Machine-learning estimates, not calculations

With surrogate HSE06, we obtain for Se in place of one O atom beside substitutional I on the O sublattice in monoclinic HfO2 a binding energy of the pair in charge state +7 of -0.84 eV.